Surrogate-model predictions

| Formula | Functional | Remark | Work of separation W_sep [J m-2] |
|---|---|---|---|
| fcc Al(100)/cubic LaSe(100) interface | ML-estimated r²SCAN+rVV10 | - | 1.29 |
| Fm-3m PtSn2(111) on Pm-3m MgPd(110) | ML-estimated r²SCAN+rVV10 | - | 1.6 |
| bcc Mo(111)/TiSi₂(021) [Cmcm] interface | ML-estimated r²SCAN+rVV10 | - | 4.42 |
| cubic CuCl(100)/tetragonal K₂HgO₂(001) interface | ML-estimated r²SCAN+rVV10 | - | 0.53 |
| bcc Li(110)/tetragonal Mo₃B₂(201) interface | ML-estimated r²SCAN+rVV10 | - | 2.35 |
| cubic YPd₃(100)/cubic SrPd₂(100) interface | ML-estimated r²SCAN+rVV10 | - | 2.84 |
| ZrSi2-type HfGe₂(010)/tetragonal Mo₂B(001) interface | ML-estimated r²SCAN+rVV10 | - | 4.56 |
| orthorhombic Ba₂ZnAs₂(010)/half-Heusler NdPdBi(100) interface | ML-estimated r²SCAN+rVV10 | - | 1.18 |
| I4/mcm Hf2Ge(101) on I41/amd Sn(110) | ML-estimated r²SCAN+rVV10 | - | 2.35 |
| film of CoAl(110) on Ti-ended TiB₂(0001) (aluminium diboride structure) | ML-estimated r²SCAN+rVV10 | this method has passed no lab check, and failed one on pairs that react | 4.88 |
| film of Pt₃Sn(111) on TaSi₂(10−11) (C40 structure) | ML-estimated r²SCAN+rVV10 | this method has passed no lab check, and failed one on pairs that react | 3.47 |
| antifluorite Li₂O(111)/rhombohedral MgPSe₃(0001) interface | ML-estimated r²SCAN+rVV10 | - | 0.33 |
| P63/mmc PtSn(10-11) on P63/mmc Hf(10-10) | ML-estimated r²SCAN+rVV10 | - | 4.01 |
| I41/amd BaCu2O2(100) on F-43m GaAs(110) | ML-estimated r²SCAN+rVV10 | - | 0.73 |
| tetragonal WSi₂(001)/orthorhombic Nb₃B₄(101) interface | ML-estimated r²SCAN+rVV10 | - | 4.06 |
| hexagonal MoC(10-10)/trigonal Ni₂In₃(01-11) interface | ML-estimated r²SCAN+rVV10 | - | 2.65 |
| fcc Al(100)/tetragonal Ta₂Si(211) interface | ML-estimated r²SCAN+rVV10 | - | 3.34 |
| trigonal TiSe₂(0001)/hexagonal Li₃P(0001) interface | ML-estimated r²SCAN+rVV10 | this method failed a lab check: work of separation | 0.63 |
| I4/mmm In(001) on C2/c Y2GeO5(10-1) | ML-estimated r²SCAN+rVV10 | this method failed a lab check: work of separation | 0.5 |
| rhombohedral KNdS₂(0001)/cubic SrZrO₃(100) interface | ML-estimated r²SCAN+rVV10 | - | 0.55 |
| fcc Cu(110)/TiO₂(101) [I4₁/amd] interface | ML-estimated r²SCAN+rVV10 | this method failed a lab check: work of separation | 1.04 |
| hexagonal SrP(10-10)/hexagonal InGaO₃(0001) interface | ML-estimated r²SCAN+rVV10 | - | 1.78 |
| cubic SrMg(111)/B2 ErMg(111) interface | ML-estimated r²SCAN+rVV10 | - | 1.73 |
| fcc Pt(111)/hexagonal Na₃Sb(10-10) interface | ML-estimated r²SCAN+rVV10 | this method failed a lab check: work of separation | 1.48 |
| Fd-3m LaNi2(100) on R-3m LiPb(10-11) | ML-estimated r²SCAN+rVV10 | - | 1.88 |
| cubic TbHg(111)/zinc-blende AlSb(110) interface | ML-estimated r²SCAN+rVV10 | this method failed a lab check: work of separation | 1.84 |
| Fm-3m Al(111) on Fd-3m Si(110) | ML-estimated r²SCAN+rVV10 | this method failed a lab check: work of separation | 1.85 |
| cubic YZn(111)/C15 LuIr₂(111) interface | ML-estimated r²SCAN+rVV10 | - | 4.83 |
| film of Na(110) on Sc₂Si₂O₇(110) (thortveitite structure) | ML-estimated r²SCAN+rVV10 | this method failed a lab check: a work of adhesion's change between two substrates | 0.53 |
| tetragonal Ti₄O₅(101)/rhombohedral Sb₂Te₃(0001) interface | ML-estimated r²SCAN+rVV10 | this method failed a lab check: work of separation | 2.16 |
| Fddd TiSi2(010) on R-3m KLaTe2(01-12) | ML-estimated r²SCAN+rVV10 | this method failed a lab check: work of separation | 1.09 |
| orthorhombic Cr₃C₂(001)/rhombohedral MoS₂(0001) interface | ML-estimated r²SCAN+rVV10 | this method failed a lab check: work of separation | 1.73 |